ML estimates for materials that may not exist (not first-principles results)

[ML-r2SCAN meta-GGA] LuAl3Cr4O12 (lutetium aluminum chromium oxide) in Im-3: shear elastic modulus = 136 GPa
[ML-r2SCAN meta-GGA] AsIr3P2 in I41md: ΔH_f = -0.37 eV per atom